Machine-learning estimates, not calculations

Task: estimate the ML-r2SCAN+rVV10 result for P4/mmm NbIr(101) on P63mc BeO(11-20) (remark: this method failed a lab check: work of separation).
Answer: work of separation 1.02 J/m²

Q: What does ML-r2SCAN+rVV10 give for a film of I4/mcm Ta2Si(101) on P6/mmm CoSn(20-21)?
A: The work of separation is 3.53 J/m².

Q: What does ML-r2SCAN+rVV10 give for a film of P6_3/m Nb3S4(10-10) on Fm-3m NbN(100)?
A: The work of separation is 1.8 J/m².

Task: estimate the ML-r2SCAN+rVV10 result for a CoAl(110)/Si-terminated V3Si(111) stack (remark: this method has passed no lab check, and failed one on pairs that react).
Answer: work of separation 3.74 J/m²

Task: estimate the ML-r2SCAN+rVV10 result for P4/nmm InBi(001) on R-3c LaCuO3(01-12).
Answer: work of separation 1.74 J/m²

Task: estimate the ML-r2SCAN+rVV10 result for P6/mmm La10Si8O3(10-10) on P21/c MoO2(100).
Answer: work of separation 1.91 J/m²

Q: What does ML-r2SCAN+rVV10 give for a film of P6/mmm YCu5(10-10) on Pbam Ru5Si3(100)?
A: The work of separation is 4.16 J/m².

Q: What does ML-r2SCAN+rVV10 give for a film of Pm-3m K3OI(110) on Fm-3m K2O(110)?
A: The work of separation is 0.4 J/m².

Q: What does ML-r2SCAN+rVV10 give for P63/mmc ScTe(10-13) on Fm-3m Ac(111)?
A: The work of separation is 1.45 J/m².

Task: estimate the ML-r2SCAN+rVV10 result for a Ca(111)/WSi2(101) stack (remark: this method has passed no lab check, and failed one on pairs that react).
Answer: work of separation 2.49 J/m²

Q: What does ML-r2SCAN+rVV10 give for a film of Fm-3m Rh(111) on P6_3/mmc Na3P(0001) (remark: this method failed a lab check: work of separation)?
A: The work of separation is 1.21 J/m².

Task: estimate the ML-r2SCAN+rVV10 result for a film of Cmcm Y3Ge4(001) on P6_3mc GaN(0001)B (remark: this method failed a lab check: work of separation).
Answer: work of separation 2.85 J/m²

Task: estimate the ML-r2SCAN+rVV10 result for a film of Cmcm Zr3AlN(021) on P2_13 PtAl(100).
Answer: work of separation 3.47 J/m²

Q: What does ML-r2SCAN+rVV10 give for Fe(110) on MoO3(100) (molybdite structure) (remark: this method failed a lab check: a work of adhesion's change between two substrates)?
A: The work of separation is 1.68 J/m².

Q: What does ML-r2SCAN+rVV10 give for a film of P6_3/mmc Hf(0001) on Fm-3m Au(111)?
A: The work of separation is 3.98 J/m².

Q: What does ML-r2SCAN+rVV10 give for P4132 Nb3Al2C(100) on P63/mmc Cr2AlC(0001)?
A: The work of separation is 4.44 J/m².

Task: estimate the ML-r2SCAN+rVV10 result for a film of P2_13 CoSi(110) on R-3m RbHoSe2(10-14) (remark: this method failed a lab check: work of separation).
Answer: work of separation 0.81 J/m²

Q: What does ML-r2SCAN+rVV10 give for a film of P6_3/mmc NiAs(10-11) on I4_1md TaAs(101)?
A: The work of separation is 3.46 J/m².

Q: What does ML-r2SCAN+rVV10 give for a film of I4/mmm Pt2Si(112) on I-42d CuInS2(101) (remark: this method failed a lab check: work of separation)?
A: The work of separation is 1.33 J/m².

Task: estimate the ML-r2SCAN+rVV10 result for P63mc AlN(10-10) on C2/c Al2Ge2O7(100).
Answer: work of separation 2 J/m²

Task: estimate the ML-r2SCAN+rVV10 result for a film of Fm-3m GeTe(100) on P-42m AgIn5Se8(001).
Answer: work of separation 0.43 J/m²

Q: What does ML-r2SCAN+rVV10 give for a film of P6_3/mmc AuSn(0001) on P-6m2 WC(11-20)?
A: The work of separation is 2.81 J/m².

Task: estimate the ML-r2SCAN+rVV10 result for Ti(0001) on Si-ended W5Si3(110) (W5Si3 structure) (remark: this method has passed no lab check, and failed one on pairs that react).
Answer: work of separation 4.67 J/m²

Task: estimate the ML-r2SCAN+rVV10 result for a film of Pnma Cr3C(010) on P4_2/mnm GeO2(110) (remark: this method failed a lab check: work of separation).
Answer: work of separation 3 J/m²

Q: What does ML-r2SCAN+rVV10 give for a film of I4/mmm TiAl3(112) on Pnma Ca2SiO4(010) (remark: this method failed a lab check: work of separation)?
A: The work of separation is 1.24 J/m².

Task: estimate the ML-r2SCAN+rVV10 result for a film of I4/mcm Mo5Ge3(101) on Pbam Ca2SnO4(010) (remark: this method failed a lab check: work of separation).
Answer: work of separation 2.34 J/m²

Task: estimate the ML-r2SCAN+rVV10 result for a film of P2_13 RhSi(111) on P6_3/mmc Pt2Si3(0001).
Answer: work of separation 3.76 J/m²

Task: estimate the ML-r2SCAN+rVV10 result for a film of I4_1md TaAs(001) on P2_1/c Pt5Se4(001).
Answer: work of separation 3.08 J/m²

Q: What does ML-r2SCAN+rVV10 give for a film of R-3m LiPb(10-11) on R-3c GaF3(10-14) (remark: this method failed a lab check: work of separation)?
A: The work of separation is 1.93 J/m².

Task: estimate the ML-r2SCAN+rVV10 result for a Ta(110)/baddeleyite-structured HfO2(111) stack (remark: this method failed a lab check: a work of adhesion's change between two substrates).
Answer: work of separation 2.26 J/m²

Q: What does ML-r2SCAN+rVV10 give for a film of C2/c LaNbO4(010) on P-3m1 Ho2O2Se(01-11)?
A: The work of separation is 0.97 J/m².

Task: estimate the ML-r2SCAN+rVV10 result for I41md NbP(101) on P63/mmc Ti2AlC(0001).
Answer: work of separation 4.83 J/m²